According to ML-HSE06, a Mg(Al) center in GaAlP2 (P-4m2) (remark: further charges may be stable) has a transition level ε(0/-) measured from the VBM of 0.05 eV.
At the ML-r²SCAN level, Na4GdIr2CN2F13 (P-6m2) shows an estimated E_gap of 1.81 eV.